# Values estimated by a neural network for real and hypothetical materials (not first-principles results)

formula	space group	system	method	result
tetragonal Zr2AgGa2(301) surface	P4/mbm, no. 127	-	ML-r²SCAN	H adsorption energy (r2SCAN) -1.06 eV
monoclinic Sc2GeTe4(001) surface	C2/m, no. 12	-	an ML model of the study of adsorption in HSE06 (starting from r2SCAN+rVV10's structures)	energy of oxygen adsorption with the Heyd–Scuseria–Ernzerhof (HSE06) functional 0.92 eV
monoclinic LaSc3Ru(001) surface	P21/m, no. 11	-	ML-BEEF-vdW, on RPBE's structures	Cl adsorption energy (BEEF-vdW) -2.98 eV
Sc3OsC4	C2/m	(131) surface	ML-RPBE	DFT (RPBE) adsorption energy for O* -1.48 eV